Estimates, from a fitted model

Columns: ML-estimated band gap [electronvolts]; ML-estimated thermal conductivity [W/m·K]; ML-estimated atomic volume [Å³]; ML-estimated characteristic Debye temperature [K]; ML-estimated melting point [kelvin]
In0.2Sb0.8PS4: 2.18, 1.16, 24.5, 212, 800
Nb1.8Ni0.2Sn2O7: 2.28, 1.26, 13.76, 370, 1300
NaYTiO4: 4.03, 2.36, 12.43, 539, 1800
Ca3Co2Se6: 0.93, 1.30, 23.3, 229, 1300
Mn3Tl12Bi2I24: 2.01, 0.300, 39.7, 101, 650
RbYbMgTe3 [#63]: 1.66, 0.94, 34.9, 142, 1300
Lu3Al5O11.28C0.72: 6.13, 5.1, 10.83, 566, 2100
BaCo2Se3: 0.53, 1.37, 23.5, 214, 1300
BiSCl0.8I0.2: 1.77, 0.78, 26.3, 158, 820
Rb2AgAsSe4 [P-1]: 1.59, 0.51, 31.5, 146, 790
MnNdTeS: 1.08, 1.60, 24.6, 226, 1700
Ag2.63Ba6Sn4.37S16: 1.88, 0.70, 26.6, 218, 1300
BaNdNb2S6: 0.81, 1.14, 22.1, 277, 1700
K3ReO5: 3.22, 1.44, 17.25, 249, 1000
Cu1.95ZnGe0.37Si0.64S0.6Se3.4: 1.86, 1.41, 21.0, 277, 1200
B2.85In0.15PO7: 6.95, 4.53, 11.07, 581, 1100
BaCu2SnTe4: 0.85, 0.87, 30.9, 184, 1000
ScBS3 [#33]: 2.44, 4.33, 18.96, 379, 1300
Nb3InAg10Te14: 1.28, 0.82, 30.6, 139, 1000
ZnS0.06Se0.94: 2.65, 7.6, 22.5, 277, 1700
In2FeS3.71Se0.29: 1.36, 2.08, 22.3, 254, 1300
Si0.005Ge0.095Zn1.1Ga1.8O4: 4.54, 7.5, 10.76, 522, 1900
K2.25Ag0.75In2As3: 0.88, 1.26, 28.9, 201, 1100
CdBiIO2: 2.57, 1.03, 21.0, 183, 1100